Estimated by a model fitted to DFT

Compound  Symmetry  System  Method  Remark  Result
ZrSiO4  I41/amd  Re on Zr's site next to interstitial F  ML-predicted HSE  -  binding energy of the complex (isolated defects minus complex) for (Re_{Zr}-F_{i})⁻³ from Re_{Zr}⁻² + F_{i}⁻¹ -0.48 eV
hexagonal BN  -  Ga on the B site adjacent to Ag on the B site (Ga_{B}–Ag_{B})  ML-estimated HSE  -  binding energy of the complex (isolated defects minus complex) for Fermi level at the conduction band minimum -0.6 eV
monoclinic HfO2  -  Nb on the Hf site adjacent to Be on the Hf site (Nb_{Hf}–Be_{Hf})  estimated HSE  shallow levels aren't counted  (-2/-3) CTL below the CBM 0.73 eV
Ca1 F2  Fm-3m  interstitial Sn diffusion, fluorite-type, q=+2  ML-estimated r²SCAN  -  migration barrier 1.86 eV
zinc-blende AlAs  F-43m  Sn on the Al site adjacent to F on the As site (Sn_{Al}–F_{As})  estimated HSE  -  binding energy of the complex (isolated defects minus complex) for Fermi level in the middle of the gap 0.89 eV
GeO2  P3121  P migration by the interstitial mechanism, α-quartz, charge +3  estimated HSE  -  migration barrier 1.54 eV
β-Ga2O3  -  Te on the O site adjacent to Ca on the Ga site (Te_{O}–Ca_{Ga})  surrogate HSE  shallow levels aren't counted  (+1/-1) CTL below the CBM 1.99 eV
monoclinic ZrO2  P2_1/c  native Zr interstitial adjacent to N on the O site (Zr_{i}–N_{O})  surrogate HSE  -  binding energy of the complex (isolated defects minus complex) for Fermi level at the conduction band minimum 0.16 eV
O2 Si1  P3_221  vacancy-assisted diffusion of substitutional S on O sites, α-quartz, q=-2  surrogate r²SCAN  -  migration barrier 5.02 eV
diamond cubic Si  Fd-3m  interstitial F next to interstitial Si  ML-HSE  -  binding energy of the complex (isolated defects minus complex) for neutral defects 2.1 eV
O3 Y2  Ia-3  interstitial Mn diffusion, bixbyite, q=+1  surrogate HSE  -  migration barrier 0.84 eV
zinc-blende ZnS  F-43m  interstitial C next to interstitial Cu  estimated HSE  -  binding energy of the complex (isolated defects minus complex) for (C_{i}-Cu_{i})⁺² from C_{i}⁺¹ + Cu_{i}⁺¹ 0.13 eV
β-Si3N4  -  Mn interstitial adjacent to Ti on the Si site (Mn_{i}–Ti_{Si})  ML-HSE  shallow levels aren't counted  acceptor ionization energy (0/-1) 3.77 eV
wurtzite GaN  P63mc  Ca on Ga's site next to Mo on Ga's site  ML-estimated HSE  shallow levels aren't counted  (+1/0) CTL above the VBM 2.02 eV
4H-SiC  -  In on the Si site adjacent to F on the C site (In_{Si}–F_{C})  estimated HSE  -  binding energy of the complex (isolated defects minus complex) for (F_{C}-In_{Si})⁻¹ from F_{C}⁰ + In_{Si}⁻¹ 1.49 eV
anatase TiO2  I41/amd  S on O's site next to Y on Ti's site  surrogate HSE  -  binding energy of the complex (isolated defects minus complex) for (S_{O}-Y_{Ti})⁺¹ from S_{O}⁺² + Y_{Ti}⁻¹ 0.26 eV